Machine-learning estimates, not calculations

Calculations on Zr3Te(100) (I-4)/LaS(100) (Fm-3m) with ML-estimated r2SCAN+rVV10 yield a W_sep of 1.76 J m⁻².

Calculations on V(110) bonded to ZrO2-terminated cubic perovskite-type BaZrO3(001) with ML-estimated r2SCAN+rVV10 (remark: this method failed a lab check: a work of adhesion's change between two substrates) yield a W_sep of 1.95 J m⁻².

With ML-estimated r2SCAN+rVV10, we obtain for P63/mmc V2AlC(0001) on P63/mcm Hf5Ge3(0001) a W_sep of 4.16 J m⁻².

Calculations on P63/mmc CuScO2(10-10) on F-43m BP(110) with ML-estimated r2SCAN+rVV10 yield a W_sep of 1.14 J m⁻².

With ML-estimated r2SCAN+rVV10, we obtain for YCo5(0001) (P6/mmm)/BiVO4(11-1) (C2/c) (remark: this method failed a lab check: work of separation) a W_sep of 1.76 J m⁻².

Calculations on Ho2O2Se(0001) (P-3m1)/Rb2Te(111) (Fm-3m) with ML-estimated r2SCAN+rVV10 yield a W_sep of 0.18 J m⁻².

Calculations on I-42d CdSnAs2(110) on P42/mnm GeO2(100) with ML-estimated r2SCAN+rVV10 yield a W_sep of 0.53 J m⁻².

With ML-estimated r2SCAN+rVV10, we obtain for Ni3P(100) (I-4)/CaTe(100) (Fm-3m) (remark: this method failed a lab check: work of separation) a W_sep of 1.49 J m⁻².

Calculations on Ag(100) (Fm-3m)/Y3Ge5(011) (Fdd2) with ML-estimated r2SCAN+rVV10 yield a W_sep of 1.73 J m⁻².

Calculations on Im-3m Ra(110) on Cmcm Nb2B3(010) with ML-estimated r2SCAN+rVV10 yield a W_sep of 1.3 J m⁻².

With ML-estimated r2SCAN+rVV10, we obtain for Bi(0001) bonded to rock salt-type HfC(110) (remark: this method has passed no lab check, and failed one on pairs that react) a W_sep of 1.79 J m⁻².

With ML-estimated r2SCAN+rVV10, we obtain for ScSb(100) (Fm-3m)/Pd3S(001) (Cmcm) a W_sep of 1.85 J m⁻².

Calculations on Al3Sc(111) bonded to lithiophosphate-type Li3PO4(010) with ML-estimated r2SCAN+rVV10 (remark: this method failed a lab check: a work of adhesion's change between two substrates) yield a W_sep of 0.91 J m⁻².

With ML-estimated r2SCAN+rVV10, we obtain for Na(110) (Im-3m)/PtCoO2(0001) (R-3m) a W_sep of 3.38 J m⁻².

With ML-estimated r2SCAN+rVV10, we obtain for Cmcm Pd3Te2(021) on Pnma Ni2Si(001) a W_sep of 2.87 J m⁻².

With ML-estimated r2SCAN+rVV10, we obtain for YSi2(10-10) (P6/mmm)/Zr(10-10) (P63/mmc) a W_sep of 3.28 J m⁻².

Calculations on Pm-3m TiRu(110) on P63/m Nb3Se4(10-10) with ML-estimated r2SCAN+rVV10 yield a W_sep of 2.04 J m⁻².

Calculations on Si3Ge(210) (P-4m2) [diamond structure (310)]/AgBr(100) (Fm-3m) with ML-estimated r2SCAN+rVV10 yield a W_sep of 1.11 J m⁻².

Calculations on Ti5Te4(110) (I4/m)/Mg2PN3(100) (Cmc21) with ML-estimated r2SCAN+rVV10 (remark: this method failed a lab check: work of separation) yield a W_sep of 0.98 J m⁻².

With ML-estimated r2SCAN+rVV10, we obtain for TiIr3(100) (Pm-3m)/Fe4N(111) (Pm-3m) a W_sep of 5.45 J m⁻².

Calculations on NdZn(110) (Pm-3m)/V2AlC(10-10) (P63/mmc) with ML-estimated r2SCAN+rVV10 yield a W_sep of 2.21 J m⁻².

Calculations on Ti3AlC(100) (Pm-3m)/Pb(110) (Fm-3m) with ML-estimated r2SCAN+rVV10 yield a W_sep of 1.82 J m⁻².

With ML-estimated r2SCAN+rVV10, we obtain for WC(11-20) (P-6m2)/GaAs(110) (F-43m) (remark: this method failed a lab check: work of separation) a W_sep of 2.05 J m⁻².

Calculations on MgAl2O4(110) (Fd-3m)/SiS2(010) (Ibam) with ML-estimated r2SCAN+rVV10 yield a W_sep of 0.33 J m⁻².

Calculations on BaMoO3(100) (Pm-3m)/As2S3(010) (P21/c) with ML-estimated r2SCAN+rVV10 (remark: this method failed a lab check: work of separation) yield a W_sep of 0.81 J m⁻².

With ML-estimated r2SCAN+rVV10, we obtain for Ti(10-11) (P63/mmc)/NbGa3(112) (I4/mmm) a W_sep of 3.74 J m⁻².

With ML-estimated r2SCAN+rVV10, we obtain for V6C5(0001) (P3112)/Fe3C(010) (Pnma) a W_sep of 5.25 J m⁻².

Calculations on YB12(110) (Fm-3m)/Sc3InN(100) (Pm-3m) with ML-estimated r2SCAN+rVV10 yield a W_sep of 3.62 J m⁻².

Calculations on Zr(10-11) (P63/mmc)/MoO2(101) (P42/mnm) with ML-estimated r2SCAN+rVV10 yield a W_sep of 4.25 J m⁻².

With ML-estimated r2SCAN+rVV10, we obtain for P63/mmc ZrNi3(0001) on Fd-3m TiW(111) [bcc (111)] a W_sep of 4.06 J m⁻².

Calculations on MgAg(111) (Pm-3m)/Ba3Nb2O8(0001) (R-3m) with ML-estimated r2SCAN+rVV10 (remark: this method failed a lab check: work of separation) yield a W_sep of 0.39 J m⁻².

With ML-estimated r2SCAN+rVV10, we obtain for Fm-3m LaN(100) on Cmcm Gd3NbO7(010) a W_sep of 0.85 J m⁻².